Estimated by a model fitted to DFT

CrO2 (110) [P4_2/mnm]/MnO2 (110) [P4_2/mnm] stack
functional: ML-r2SCAN+rVV10
remark: this method failed a lab check: work of separation
work of separation per unit area: 2.72 J/m2

Fm-3m Pt(111) on Cmcm HfSi2(021)
functional: ML-r2SCAN+rVV10
work of separation per unit area: 4.45 J/m2

Fe (111) [Im-3m]/HfMo2 (111) [Fd-3m] stack
functional: ML-r2SCAN+rVV10
work of separation per unit area: 4.53 J/m2

Sr (10-10) [P6_3/mmc]/Ni3Si (111) [Pm-3m] stack
functional: ML-r2SCAN+rVV10
work of separation per unit area: 2.25 J/m2

PtGe (001) [Pnma]/Cr3C2 (100) [Pnma] stack
functional: ML-r2SCAN+rVV10
work of separation per unit area: 3.09 J/m2

P4/nmm CaHI(001) on F-43m GaN(110)
functional: ML-r2SCAN+rVV10
work of separation per unit area: 0.28 J/m2

NiSb (10-11) [P6_3/mmc]/Ta3N5 (023) [Cmcm] stack
functional: ML-r2SCAN+rVV10
remark: this method failed a lab check: work of separation
work of separation per unit area: 1.72 J/m2

Mo2N (101) [I4_1/amd]/TlI (010) [Cmcm] stack
functional: ML-r2SCAN+rVV10
remark: this method failed a lab check: work of separation
work of separation per unit area: 1.28 J/m2